Output of a DFT surrogate for possibly hypothetical materials (not calculations).

Crystal	Symmetry	Theory	Result
Ag2ScV3O8	R-3m	ML-r2SCAN meta-GGA	total magnon bandwidth W<sub>mag</sub> 197 meV
Rb<sub>2</sub>KIrF<sub>6</sub> (rubidium potassium iridium fluoride)	#122	ML-r2SCAN + SOC	magnitude of the conduction-band spin splitting 0.2 meV
La<sub>4</sub>Sb<sub>3</sub>Se	#65	ML-r2SCAN+rVV10	Im ε<sub>inter</sub> at ħω = 1.25 eV 2.48
Mg<sub>7</sub>Cd<sub>7</sub>MoF<sub>31</sub> (magnesium cadmium molybdenum fluoride)	#65	ML-r2SCAN+U shifted to the HSE06 gap	ideal PCE at 0.5 μm absorber thickness (direct transitions only) 0.1 %
Sc3Ti2Zn3Ga3Sn3	P63mc	ML-r2SCAN meta-GGA	Im ε<sub>inter</sub> at ħω = 0.5 eV 37.8
MgW2Si	Cmcm	ML-r2SCAN meta-GGA	absorption cross section per unit volume of a small sphere in water from 700 to 1350 nm 4.03 μm²/μm³
SnGeSe<sub>4</sub>	#112	ML-r2SCAN+rVV10 and r2SCAN	single-crystal elastic constant C12 13 GPa
Ti2PdO6	C2/m	ML-r2SCAN+U+rVV10	largest phonon DOS gap 0 1/cm
intermetallic Er<sub>2</sub>RuIn	#123	ML-r2SCAN meta-GGA	energy of the lowest-lying plasmon 12.7 eV
intermetallic Na<sub>3</sub>La<sub>2</sub>Mg<sub>3</sub>Sc<sub>3</sub>	#8	ML-r2SCAN meta-GGA	average acoustic velocity 2.46 km s⁻¹
Mg<sub>2</sub>CuSb<sub>2</sub> (magnesium copper antimonide)	#12	ML-r2SCAN+rVV10	Im ε<sub>inter</sub> at ħω = 0.75 eV 7.2
Ga<sub>6</sub>Cu<sub>2</sub>Ni<sub>6</sub>AgPt<sub>12</sub>	#129	ML-r2SCAN meta-GGA	single-crystal elastic constant C44 90.8 GPa